Within ML-r²SCAN+rVV10, CaCdH<sub>13</sub>C<sub>15</sub>Cl<sub>3</sub>O<sub>6</sub> (P3m1, trigonal) is found to have a hole mass of 3.4 m_e.

Within ML-HSE06 hybrid DFT, lanthanum gallium garnet (Ia-3d, cubic) is found to have a hole mass of 4.4 m_e.

yttrium metaborate (C2/c, monoclinic) was studied in ML-r2SCAN meta-GGA, where its hole mass equals 2.38 m_e.

NiSc<sub>2</sub>O<sub>4</sub> (Cmce, orthorhombic) was studied in ML-HSE06 with spin-orbit coupling where it matters, averaged at 300 K, over all directions, where its mean hole mass in HSE06 equals 1.59 mₑ.

Within ML-r²SCAN+rVV10, Sr<sub>4</sub>Ca<sub>2</sub>As<sub>2</sub>PN (I-4m2, tetragonal) is found to have a hole mass of 0.54 m_e.

Within ML-r2SCAN meta-GGA, YAl<sub>8</sub>GaN<sub>10</sub> (P-1, triclinic) is found to have a hole mass of 2.79 m_e.

Ba<sub>5</sub>I<sub>2</sub>F<sub>8</sub> (R3m, rhombohedral) was studied in ML-r²SCAN+rVV10, where its hole mass equals 2.33 m_e.

Sr<sub>2</sub>LaAlGe<sub>2</sub>O<sub>9</sub> (P3m1, trigonal) was studied in ML-r2SCAN meta-GGA, where its hole mass equals 2.14 m_e.